Estimates, from a fitted model

Columns: ML-estimated band gap energy [electron-volts]; ML-estimated modulus of compression [GPa]; ML-estimated thermal conductivity [W/(m K)]
Sn4Mg(SiSe3)2, 1.16 37 0.62
MgCdSi2P4, 2.23 90 10.6
AlTlN2, 1.88 150 15.3
Ba1.062Sr0.75H2.618Br [P-3m1, No. 164], 3.10 31 1.66
YbZnGaNiS5, 1.59 69 2.09
NiO0.87Cl0.13, 3.37 160 8.8
Ir1.9Zr0.1S3, 1.03 170 9.4
Rb2CeCs3Te4, 2.28 14 0.54
K4La6Ge3O17, 5.05 80 2.02
Ba2AgRhS4, 1.02 48 0.95
Sc2ZnO4, 5.06 170 8.7
ZnMo0.2W0.8O4, 3.39 140 2.35
Ba2YInTe4.6Se0.4, 1.42 33 0.62
Ba5Sc2TaAl2ClO13, 4.85 120 1.88
Ca3Bi4Te9, 0.42 36 1.05
Br6Hg4Se, 2.61 18 0.334
Eu0.2Ni0.8O, 1.89 160 5.1
Al0.8Ga1.2O3, 5.87 210 9.8
Li3BaMnC3, 1.03 52 3.72
MgCr1.7In0.3O4 [Cmcm], 3.05 190 6.8
Cs2AgBiBr1.12I4.88, 1.99 19 0.285
Y5Se7, 2.11 62 2.24
Sr2ScAg5S6, 1.79 60 0.493
Ga1.8Al0.2S3 [Cc, No. 9], 3.16 48 1.99
Ca0.7GaMg0.3S4Sc, 2.66 59 1.74
Co0.1Li0.9GaO2, 3.72 100 7.0
Zr3NiO6, 2.80 180 3.17
KTl0.9B0.1O2, 2.20 72 1.95
AlBi2S4Cl, 1.52 42 0.74
Ba1.8Sr0.2Pt3O8, 1.78 110 4.47
ErP2BiO8, 4.41 90 2.09
NdRe3H6S15, 1.73 19 1.67